A fitted model's guesses for possibly hypothetical materials (not simulated directly):

ML-HSE06 predicts that a (101) slab of CrSrSeF in P4/nmm (from the bulk band edges) has an E_vac − E_VBM of 3.77 eV. ML-r2SCAN predicts that a (001) slab of TlMg2HV2O8 in P-1 (from the bulk band edges) has an E_vac − E_VBM of 6.97 eV. ML-r2SCAN predicts that the (001) surface of Ti(NO3)4 in P21/c (from the bulk band edges) has an E_vac − E_VBM of 8.73 eV. ML-r²SCAN+U predicts that a (10-1) slab of Sc2MnMgO6 in P21/c (from the bulk band edges) has an E_vac − E_VBM of 6.69 eV. ML-r2SCAN gives a (010) slab of Nb6Mg4HfN14 in Cmcm (from the bulk band edges) an E_vac − E_VBM of 5.06 eV. ML-r2SCAN gives a (100) slab of zirconium(IV) nitride in I-43d (from the bulk band edges) an E_vac − E_VBM of 3.48 eV. ML-r2SCAN gives a (011) slab of GaScCaS4 in Imma (from the bulk band edges) an E_vac − E_VBM of 4.67 eV. ML-r2SCAN gives the (001) surface of Ca3Zr2O7 in I4/mmm (from the bulk band edges) an E_vac − E_VBM of 4.99 eV. ML-HSE06 gives a (100) slab of CrNiO3 in P-1 (from the bulk band edges) an E_vac − E_VBM of 6.63 eV. ML-r²SCAN+rVV10 predicts that a (110) slab of beryllium phosphide in P213 (from the bulk band edges) has an E_vac − E_VBM of 5.30 eV. ML-r2SCAN gives a (011) slab of WInO4 in P-1 (from the bulk band edges) an E_vac − E_VBM of 5.79 eV. ML-r²SCAN+rVV10 gives a (10-2) slab of SnRbCl2F in P21/m (from the bulk band edges) an E_vac − E_VBM of 5.85 eV. ML-r2SCAN gives the (001) surface of Cs2Rb5O2Br3 in I4/mmm (from the bulk band edges) an E_vac − E_VBM of 2.11 eV. ML-HSE06 predicts that a (111) slab of double perovskite InNaRb2F6 (from the bulk band edges) has an E_vac − E_VBM of 7.84 eV. ML-HSE06 gives a (102) slab of ScY3S6 in P21212 (from the bulk band edges) an E_vac − E_VBM of 6.31 eV.